# Values estimated by a neural network for known or invented materials

At the ML-r2SCAN shifted to the HSE06 gap+SOC level, Li4BeCl6 (Cc) shows a direct absorption onset at α = 1 μm⁻¹ of 7.2 eV.